A fitted model's guesses (not simulated directly).

With ML-DFT-r2SCAN, we obtain for a neutral missing Cl atom in Na$_{2}$Mg$_{3}$Cl$_{8}$ (space group R$\bar{3}$m, no. 166) (Cl-rich) a formation energy of 4.76 eV.

Calculations on a neutral Ru vacancy in HfAu2Ru (space group Fm-3m) (Ru-rich) with ML-DFT-r2SCAN yield a formation energy of 0.39 eV.